Calculated results with some random noise added

crystal	space group	case	theory	remark	result
rutile GeO2	-	O vacancy and a single As atom replacing Ge side by side	approximate HSE06	-	+1/-1 level, VBM-referenced 3.71 eV
monoclinic HfO2	P21/c	Ba_Hf-Cu_i complex	approximate HSE06	-	transition level above valence band (0/-1) 2.95 eV
beta-Ga2O3	C2/m	Ti_Ga-V_Ga complex	approximate HSE06	-	thermodynamic charge transition level (0/-2) from the valence band 2.11 eV
crystalline InGaZnO4, with Ga and Zn ordered in rows	-	Al on Ga's site next to interstitial O	approximate HSE06	-	transition level above valence band (0/-2) 2.39 eV
zinc-blende GaAs	-	S_As-H_i complex	approximate HSE06	-	(+2/0) level measured from the valence band maximum 0.03 eV
wurtzite AlN	-	Si at a site normally held by Al and C at a site normally held by N side by side	approximate HSE06	-	+1/0 thermodynamic level (from VBM) 0.72 eV
silicon	-	complex of a N_Si substitution and an extra, interstitial carbon atom	approximate HSE06	-	thermodynamic 0/-1 level above the valence band 1.12 eV
wurtzite GaN	-	nearest-neighbor pair of a F_i interstitial and substitutional Mn on the Ga sublattice	approximate HSE06	Mn_Ga–F_i can rearrange into a lower defect	-1/-2 ionization level above the VBM 2.75 eV
bixbyite Y2O3	-	first-neighbour pair formed by the Al_Y substitutional defect and Al substituting for Y	approximate HSE06	-	+1/0 charge-state transition energy above the VBM 1.55 eV
Hf0.5Zr0.5O2 in hafnia's polar orthorhombic form, with Hf and Zr in alternate (001) planes	-	complex of substitutional Al on the Hf sublattice and substitutional N on the O sublattice	approximate HSE06	Al_Hf–N_O(+4) has rearranged away from the named sites	transition level above valence band (+4/+3) 1.21 eV
rhombohedral LaAlO3	R-3c	Hf on Al's site next to Hf on Al's site	approximate HSE06	the host may rearrange around Hf_Al–Hf_Al(0); the host may rearrange around Hf_Al–Hf_Al(-1); at or just beyond a band edge in HSE06	location of ε(0/-1) above the valence band edge 5.02 eV
zinc-blende InP	-	Ga_P substitution	approximate HSE06	Ga_P(+1) can rearrange into a lower defect	transition level above valence band (+1/0) 0.61 eV